Surrogate-model predictions

With ML-predicted r²SCAN+rVV10, we obtain for trigonal ZrS2(0001) with a cubic ZrRh3(111) overlayer (remark: this method failed a lab check: work of separation) a work of separation of 1.9 J/m².

With ML-predicted r²SCAN+rVV10, we obtain for hexagonal Nb3S4(11-20) with a hexagonal La(0001) overlayer a work of separation of 2 J/m².

Calculations on rhombohedral LiRhO2(10-14) with a fcc Ag(111) overlayer with ML-predicted r²SCAN+rVV10 (remark: this method failed a lab check: work of separation) yield a work of separation of 1.4 J/m².

Calculations on trirutile MgTa2O6(100) with an orthorhombic KAs(001) overlayer with ML-predicted r²SCAN+rVV10 yield a work of separation of 0.6 J/m².